According to ML-r²SCAN with HSE06 band edges, CdS (0001) contacted by WIr$_{3}$ (remark: this method failed a lab check) has an n-SBH of 0.1 eV.
According to ML-r²SCAN with HSE06 band edges, ZrIr3 on Ge(111) (remark: this method failed a lab check) has an n-SBH of 0.6 eV.
According to ML-r²SCAN with HSE06 band edges, O-terminated diamond (111) contacted by La$_{5}$Si$_{3}$ (remark: this method failed a lab check) has an n-SBH of 3.8 eV.
At the ML-r²SCAN with HSE06 band edges level, 4H-SiC (0001) contacted by Er$_{2}$Pt (remark: this method failed a lab check; 4f levels left out) shows an n-SBH of 1.3 eV.
According to ML-r²SCAN with HSE06 band edges, Y on 4H-SiC(000-1) (remark: this method failed a lab check) has an n-SBH of 2.2 eV.
At the ML-r²SCAN with HSE06 band edges level, AlGaN$_{2}$ (0001) contacted by PtCoO$_{2}$ (remark: this method failed a lab check) shows an n-SBH of 1.4 eV.
According to ML-r²SCAN with HSE06 band edges, N-terminated diamond (111) contacted by Ti$_{3}$AlC$_{2}$ (remark: this method failed a lab check) has an n-SBH of 2.4 eV.
According to ML-r²SCAN with HSE06 band edges, α-Ga$_{2}$O$_{3}$ (0001) contacted by Nb$_{2}$Se (remark: this method failed a lab check) has an n-SBH of 0.7 eV.
At the ML-r²SCAN with HSE06 band edges level, AlAs (110) contacted by VPt (remark: this method failed a lab check) shows an n-SBH of 0.9 eV.
According to ML-r²SCAN with HSE06 band edges, ScGa2 on Si(001) (remark: this method failed a lab check) has an n-SBH of 0.1 eV.
At the ML-r²SCAN with HSE06 band edges level, YGe on GaN(000-1) (remark: this method failed a lab check) shows an n-SBH of 0.7 eV.
At the ML-r²SCAN with HSE06 band edges level, HfGa3 on β-Ga2O3(-201) (remark: this method failed a lab check) shows an n-SBH of -0.2 eV.
According to ML-r²SCAN with HSE06 band edges, C49-TiSi2 on β-Ga2O3(-201) (remark: this method failed a lab check) has an n-SBH of -0.1 eV.
According to ML-r²SCAN with HSE06 band edges, GaN (000-1) contacted by Yb$_{3}$Ge$_{5}$ (remark: this method failed a lab check) has an n-SBH of 1.2 eV.
At the ML-r²SCAN with HSE06 band edges level, Ta5Si3 on AlN(0001) (remark: this method failed a lab check) shows an n-SBH of 2.5 eV.
According to ML-r²SCAN with HSE06 band edges, YAu on Si(110), with segregated In (remark: this method failed a lab check) has an n-SBH of 0.5 eV.
According to ML-r²SCAN with HSE06 band edges, 6H-SiC (0001) contacted by NiZn (remark: this method failed a lab check) has an n-SBH of 1.1 eV.
According to ML-r²SCAN with HSE06 band edges, GaN (10-10) contacted by Cr$_{3}$Si (remark: this method failed a lab check) has an n-SBH of 0.9 eV.
According to ML-r²SCAN with HSE06 band edges, 4H-SiC (000-1) contacted by Ta$_{5}$Sb$_{4}$ (remark: this method failed a lab check) has an n-SBH of 1.5 eV.
At the ML-r²SCAN with HSE06 band edges level, GaN (10-10) contacted by ScCu$_{2}$Ga (remark: this method failed a lab check) shows an n-SBH of 0.8 eV.
At the ML-r²SCAN with HSE06 band edges level, β-Ga$_{2}$O$_{3}$ (100) contacted by LaSn$_{3}$ (remark: this method failed a lab check) shows an n-SBH of 0.3 eV.
According to ML-r²SCAN with HSE06 band edges, InGaAs$_{2}$ (110) contacted by CoAl (remark: this method failed a lab check) has an n-SBH of -0.2 eV.
According to ML-r²SCAN with HSE06 band edges, ScNi2 on β-Ga2O3(001) (remark: this method failed a lab check) has an n-SBH of 0.0 eV.
According to ML-r²SCAN with HSE06 band edges, InGaAs$_{2}$ (110) contacted by YSi (remark: this method failed a lab check) has an n-SBH of -0.2 eV.
At the ML-r²SCAN with HSE06 band edges level, c-BN (110) contacted by NbB$_{2}$ (remark: this method failed a lab check) shows an n-SBH of 3.0 eV.
At the ML-r²SCAN with HSE06 band edges level, AlP (001) contacted by HfPd$_{3}$ (remark: this method failed a lab check) shows an n-SBH of 0.7 eV.
At the ML-r²SCAN with HSE06 band edges level, Ni3B on Si(111), with segregated B (remark: this method failed a lab check) shows an n-SBH of 0.7 eV.
According to ML-r²SCAN with HSE06 band edges, ZnO (0001) contacted by NbPd$_{3}$ (remark: this method failed a lab check) has an n-SBH of -0.5 eV.
At the ML-r²SCAN with HSE06 band edges level, InAlP$_{2}$ (001) contacted by HfGe (remark: this method failed a lab check) shows an n-SBH of 1.0 eV.
According to ML-r²SCAN with HSE06 band edges, O-terminated diamond (110) contacted by ScAu (remark: this method failed a lab check) has an n-SBH of 3.7 eV.
At the ML-r²SCAN with HSE06 band edges level, MgLa on β-Ga2O3(010) (remark: this method failed a lab check) shows an n-SBH of 0.0 eV.
According to ML-r²SCAN with HSE06 band edges, ScGa on InGaAs2(001) (remark: this method failed a lab check) has an n-SBH of -0.3 eV.